Learned estimates of DFT results:

We ran ML-DFT (PBEsol) on SrPtBi [No. 6] and found that its E$_{form}$ is -0.75 eV per atom. We ran ML-hybrid DFT (HSE06) on a Sn-for-Sb substitution (Sn$_{\mathrm{Sb}}$) in Li$_{24}$Ce$_{7}$NdSb$_{16}$ [No. 59] (remark: further charges may be stable; 4f levels left out) and found that its (+/0) thermodynamic transition level above the valence band edge is 0.01 eV. We ran ML-r²SCAN+rVV10 with HSE06 band edges on the Tl(0001)/PbWO$_{4}$(001) interface and found that its φ$_{Bn}$ is 0.82 eV. When hexagonal LiO(10-10) covered by hexagonal LaGa$_{2}$(10-12) is calculated with ML-r²SCAN+rVV10 (remark: this method failed a lab check), the W$_{sep}$ is 4.14 J/m2. When the trigonal Sm$_{2}$O$_{2}$S(0001)/cubic SrF$_{2}$(111) interface is calculated with ML-r²SCAN+rVV10 with HSE06 band edges (remark: 4f levels left out), the valence-band edge of the film above that of the substrate is 4.00 eV. When the interface between TiB$_{2}$ and AlN(0001) is calculated with ML-DFT (r2SCAN), the interface energy per unit area is 2.52 J/m2. We ran ML-DFT (r2SCAN) on Ti$_{4}$NbIr$_{4}$Os$_{9}$ [No. 194] and found that its bulk resistivity at room temperature is 50 μΩ-cm. We ran ML-r²SCAN+rVV10 with HSE06 band edges on CsCl-type YAg(100) deposited on orthorhombic YF$_{3}$(010) (remark: this method failed a lab check) and found that its φ$_{Bn}$ is 2.38 eV. When HgGeZn(SH)S$_{2}$Br [No. 156] is calculated with ML-HSE06+D3, the predicted energy band gap is 1.87 eV. When the Cu$_{3}$Au(111)/LaInO$_{3}$(100) interface is calculated with ML-r²SCAN+rVV10 with HSE06 band edges, the φ$_{Bn}$ is 1.72 eV. We ran an ML model of a dielectric-dependent hybrid+SOC on the Ba$_{0.5}$Sr$_{0.5}$ZrO$_{3}$/Sr$_{0.5}$Pb$_{0.5}$Zr$_{0.5}$Ge$_{0.5}$O$_{3}$ heterojunction, pseudomorphic on KNbO$_{3}$(001) (remark: this method failed a lab check) and found that its valence-band edge of the first layer above that of the second layer is -1.17 eV. When P-62m TaN(10-10) on C2/c Nb2O5(100) is calculated with ML-r²SCAN+rVV10 with HSE06 band edges (remark: this method failed a lab check), the φ$_{Bn}$ is 0.42 eV. We ran ML-r²SCAN with HSE06 band edges on the interface between CuS and ZnTe(001) (remark: this method failed a lab check) and found that its φ$_{Bn}$ is 1.55 eV. We ran ML-hybrid DFT (HSE06) on P vacancy in KNaLi10Ga3P13 [P-1] (remark: further charges may be stable) and found that its (+/0) thermodynamic transition level above the valence band edge is 1.01 eV. When Ag and S on each other's sites in AgCr5S8 [P21/m] (charge: 0) is calculated with ML-DFT (r2SCAN), the site-exchange energy for two neighboring atoms is 3.58 eV. We ran ML-DFT (r2SCAN) on Ti$_{2}$Nb$_{9}$P$_{2}$PdS$_{10}$ [No. 189] and found that its incompressibility is 123 GPa. We ran ML-DFT (r2SCAN) on the interface between TiGa$_{3}$ and AlP(110) and found that its interface energy per unit area is 1.15 J/m2. When YbIn$_{2}$S$_{4}$ [No. 66] is calculated with ML-DFT (r2SCAN), the ε$_{s}$ is 13.3. When ordered InBr$_{2.5}$Cl$_{0.5}$ [No. 38] is calculated with ML-r²SCAN+rVV10, the effective hole mass is 2.04 m_0. We ran ML-HSE06+SOC on the AlGaAs (Al content 31.25%)/SiGe (Ge content 50%) heterojunction, pseudomorphic on GaAs(001) (remark: this method failed a lab check) and found that its conduction-band edge of the second layer above that of the first layer is -0.41 eV. We ran ML-hybrid DFT (HSE06) on Co on Zn's site in Zn5Se4S [R3m] (remark: further charges may be stable) and found that its (+/0) thermodynamic transition level above the valence band edge is 0.01 eV. We ran ML-DFT (r2SCAN) on Ni$_{5}$InSi [No. 123] and found that its bulk resistivity at room temperature is 13.3 μΩ-cm. We ran ML-hybrid DFT (HSE06) on Sc$_{6}$TeW$_{2}$O$_{18}$ [No. 111] and found that its predicted energy band gap is 4.18 eV. When amorphous Si79Ti21 oxide is calculated with ML-hybrid DFT (HSE06) (remark: a learned potential made the glass), the predicted E$_{g}$ (with band tails) is 5.10 eV.